# Machine-learning estimates (not simulated directly)

[ML-r²SCAN+rVV10] tetragonal yttrium bismuth magnesium sulfide (Y4BiMgS4) (space group I4/m, no. 87): estimated band gap = 0.00 eV
[ML-r²SCAN] monoclinic sodium silver neptunium sulfide (NaAgNpS3) (space group P21/m, no. 11), (001) facet, from the bulk band edges: ionization energy = 4.82 eV
[ML-RPBE] tetragonal intermetallic Mn2CuGa4 (space group I4/mmm, no. 139), (105) facet: adsorption energy of N by RPBE = 0.26 eV
[ML-r²SCAN] hexagonal cobalt palladium boride (CoPd6B3) (space group P63mc, no. 186): estimated band gap = 0.00 eV
[ML-r²SCAN+rVV10] monoclinic chromium silver tin selenide (CrAg4SnSe7) (space group Cm, no. 8): estimated band gap = 0.00 eV
[ML-r²SCAN+rVV10 with HSE06 band edges] Fddd TiGe2(010) on P-3m1 SrMg2As2(10-11) (remark: this method failed a lab check): electron barrier = 1.00 eV
[ML-r²SCAN+rVV10 with HSE06 band edges] TaC(100)/orthorhombic BiVO4(010) Schottky contact (remark: this method failed a lab check): electron barrier = 0.27 eV
[ML-r²SCAN+rVV10] bilayer of V2Se (remark: this method failed a lab check): work of separation = 0.489 J/m²
[ML-r²SCAN] amorphous Mn0.85B0.12P0.03 (remark: a learned potential made the glass): density = 6.03 g/cm³
[ML-r²SCAN] orthorhombic Ti2Si3Te (space group Cmcm, no. 63): shear modulus = 57 GPa
[ML-r²SCAN] tetragonal intermetallic TiIr4SnAu2 (space group I4/mmm, no. 139): formation energy = -0.26 eV per atom
[ML-r²SCAN] rhombohedral MgZrAs2Se6 (space group R3, no. 146), (02-21) facet: surface energy = 0.28 J/m²
[an ML model of a dielectric-dependent hybrid + SOC] β-Al0.25In0.25Ga1.5O3/β-Al0.75In0.5Ga0.75O3 grown on β-In0.5Ga1.5O3(001) (remark: this method failed a lab check): hole barrier from the first layer into the second = 0.03 eV
[ML-r²SCAN with HSE06 band edges] KBaBiWO6 (space group F-43m), interstitial P, in the growth that favours it most (remark: further charges may be stable): formation energy with Fermi level in mid gap = 3.58 eV
[ML-r²SCAN+U] triclinic MgSc2AsO6 (space group P1, no. 1): estimated band gap = 2.01 eV
[an ML model of a dielectric-dependent hybrid + SOC] SrHf0.5Sn0.5O3/BiSc0.25In0.75O3 grown on SrSnO3(001) (remark: this method failed a lab check): electron barrier from the first layer into the second = -1.72 eV